Estimates, from a fitted model

ML-estimated coefficient of thermal conductivity [W/(cm K)]
VLi(PSe3)2 (C2) | 0.0180
Ca0.54La0.46FeAs2 (P21) | 0.0167
Ba2ScGaS5 | 0.0114
Na2NiP2H2O6 (Pnma) | 0.0241
Sr2Mg26Si3Sn11 | 0.0230
Li4IrO4 | 0.0344
Na4Ag2Hg2W4O17 | 0.0114
Rb4GeTe4 | 0.0059
Ba3Hf0.8Zr1.2S7 | 0.0081
MnS3As | 0.0280
AlSiS | 0.159
LiV6ClO18 | 0.0194
CsPrSb2O7 | 0.0187
HEuS2O8 | 0.0325
Ba2Y2Se5 | 0.0115
Nb4Te4Ge | 0.0121
Ge0.8Sn0.2 | 0.079
Ta4GeSe4 | 0.0179
scandium digermanate | 0.072
cobalt phosphoselenide | 0.156
Zr0.88Ti0.12CoSb | 0.115
VGeSe3 | 0.0276
magnesium germanium diarsenide | 0.084
Pb0.75Ba0.25F2 | 0.0081